Estimated by a model fitted to DFT

{"formula": "polar orthorhombic HfO2", "case": "interstitial Be atom and the W-on-Hf substitution side by side", "xc": "ML-HSE06", "pair binding energy (W_Hf(-2) + Be_i(0) → W_Hf–Be_i(-2)) [eV]": 1.28}
{"formula": "beta-Ga2O3", "sg": "C2/m", "case": "nearest-neighbor pair of a Li_i interstitial and a V_Ga vacancy", "xc": "ML-HSE06", "defect-pair binding energy for v_Ga(-3) + Li_i(+1) → v_Ga–Li_i(-2) [eV]": 2.84}